# Properties predicted by machine learning for known or invented materials

| Crystal | Symmetry | Theory | Result |
|---|---|---|---|
| KBiO4 | C2/c | ML-DFT-r2SCAN | effective mass of holes 8.0 m_0 |
| monoclinic C12H10CuN6O2 | No. 15 | ML-r²SCAN+rVV10 | effective mass of holes 13.5 m_0 |
| tetragonal Tl2SBr2Cl4 | No. 87 | ML-r²SCAN+rVV10 | effective mass of holes 1.72 m_0 |
| trigonal Mg4PoSe3 | No. 164 | ML-r²SCAN+rVV10 | effective mass of holes 0.56 m_0 |
| trigonal Ba5Ti5S8O12 | No. 163 | ML-DFT-r2SCAN | effective mass of holes 1.81 m_0 |
| Ba2InGaSe5 | Cmc21 | ML-r²SCAN+rVV10 | effective mass of holes 1.31 m_0 |
| cubic NaMgIrH6 | No. 216 | ML-DFT-r2SCAN | effective mass of holes 7.4 m_0 |
| monoclinic Rb4Tl2SnRu2F14 | No. 8 | ML-DFT-r2SCAN | effective mass of holes 39 m_0 |
| monoclinic Al4OF8 | No. 9 | ML-r²SCAN+U | effective mass of holes 4.2 m_0 |
| rhombohedral CaAgTeI | No. 166 | ML-r²SCAN+rVV10 | effective mass of holes 1.37 m_0 |
| rhombohedral YLaCr2O6 | No. 146 | ML-r²SCAN+U | effective mass of holes 5.8 m_0 |
| tetragonal Sn4GeSe5 | No. 79 | ML-r²SCAN+rVV10 | effective mass of holes 0.144 m_0 |
| HfGaGe7Se12F11 | Cmmm | ML-DFT-r2SCAN | effective mass of holes 0.94 m_0 |
| trigonal Bi2Zn3B7N7 | No. 143 | ML-DFT-r2SCAN | effective mass of holes 0.43 m_0 |
| trigonal Cs6V4CoSb3Se19 | No. 143 | ML-r²SCAN+rVV10 | effective mass of holes 8.5 m_0 |
| triclinic C16H16BrYO2 | No. 2 | ML-r²SCAN+rVV10 | effective mass of holes 8.1 m_0 |
| tetragonal CaBeSi2Sb4 | No. 82 | ML-DFT-r2SCAN | effective mass of holes 0.36 m_0 |
| monoclinic Tl2Al2Te3Se | No. 5 | ML-HSE06 with spin-orbit coupling where it matters, averaged at 300 K, over all directions | average hole effective mass (HSE06) 0.52 m_0 |
| monoclinic Bi25VSe40 | No. 5 | ML-DFT-r2SCAN | effective mass of holes 1.41 m_0 |
| cubic Cs2OsBr6 | No. 225 | ML-r²SCAN+rVV10 | effective mass of holes 4.4 m_0 |
| triclinic Fr2NaInBr6 | No. 1 | ML-r²SCAN+rVV10 | effective mass of holes 3.9 m_0 |
| monoclinic MgYV2O6 | No. 4 | ML-r²SCAN+U | effective mass of holes 7.9 m_0 |
| triclinic C12H10CoN6O3 | No. 2 | ML-r²SCAN+rVV10 | effective mass of holes 14.5 m_0 |
| Sr3Sc2Te2Se2S2 | P1 | ML-r²SCAN+rVV10 | effective mass of holes 0.53 m_0 |
| monoclinic Mg2Ge3O8 | No. 12 | ML-DFT-r2SCAN | effective mass of holes 3.7 m_0 |
| Sr6N3HI2 | P-3m1 | ML-r²SCAN+rVV10 | effective mass of holes 14.2 m_0 |
| Sr2Ca2AsPO | P-1 | ML-r²SCAN+rVV10 | effective mass of holes 0.62 m_0 |
| orthorhombic Cr4Te3WO18 | No. 43 | ML-DFT-r2SCAN | effective mass of holes 9.5 m_0 |
| triclinic Cs6Mo5O12(SbO4)4 | No. 2 | ML-DFT-r2SCAN | effective mass of holes 29.3 m_0 |
| orthorhombic Rb2Li4AsP | No. 25 | ML-DFT-r2SCAN | effective mass of holes 0.66 m_0 |
| monoclinic Rb2CeMnO4 | No. 10 | ML-r²SCAN+U | effective mass of holes 4.2 m_0 |
| rhombohedral Th2H2SeS2 | No. 166 | ML-r²SCAN+rVV10 | effective mass of holes 1.52 m_0 |